## Ag1 Ba2 Ti7 (space group P-4m2, no. 115)
ML-r²SCAN results
predicted energy gap: 0.0 eV

## Ca1 Mg3 N4 Si1 (space group I41/a, no. 88), H interstitial, in the growth limit that most favours this defect
ML-r²SCAN with HSE06 band edges results
remark: further charges may be stable
ΔHf (EF = E_VBM + Eg/2): 0.9 eV

## Ni4Cu4Ga (space group I4/mmm), neutral Cu vacancy, Cu-rich
ML-r²SCAN results
defect formation energy: 1.2 eV

## Bi7 Ca4 O24 Sn4 Y1 (space group Ccc2, no. 37)
ML-r²SCAN results
high-frequency dielectric constant ε∞: 4.8

## Mn9 Ni6 O26 Pb1 (space group P21/m, no. 11)
ML-r²SCAN results
me*: 2.0 mₑ

## Na2 Se4 Tm1 Y1 (space group P2/m, no. 10)
ML-r²SCAN+rVV10 results
effective mass of a hole (m*h): 0.8 mₑ

## Al9 Au1 Fe2 (10-11) (space group P6/mmm, no. 191)
ML-r²SCAN results
workfunction: 4.2 eV

## Ag1 Au1 Zn1 (10-10) (space group P63/mmc, no. 194)
ML-r²SCAN+rVV10 results
surface energy σ: 1.2 J m-2

## CsRbGeO3 (space group C2/m)
ML-HSE results
predicted energy gap: 5.0 eV

## orthorhombic BaSiO3(001) on a rhombohedral GaBO3(10-14) substrate
ML-r²SCAN+rVV10 results
remark: this method failed a lab check
work of separation: 1.0 J m-2

## K(110) on MoC(10−10) (tungsten carbide structure)
ML-r²SCAN+rVV10 results
remark: this method failed a lab check
work of separation: 1.4 J m-2

## NaMnNbO3 (space group P3m1), at 300 K
ML-r²SCAN+U results
lattice thermal conductivity κl in the absence of isotopic disorder: 9 W m⁻¹ K⁻¹